Surrogate-model predictions

Formula	Method	Remark	Work of separation [J/m²]
InSe(0001) (P63/mmc)/Ca2GeO4(100)	ML-estimated r2SCAN+rVV10	-	0.4
Fm-3m TbAs(100) on Pm-3n W(100)	ML-estimated r2SCAN+rVV10	-	2.7
Cu(110)/BaSrTi2O6(100) [perovskite (110)]	ML-estimated r2SCAN+rVV10	this method failed a lab check: work of separation	1
ZrPtGe(001)/SrMg2As2(10-11)	ML-estimated r2SCAN+rVV10	this method failed a lab check: work of separation	1.5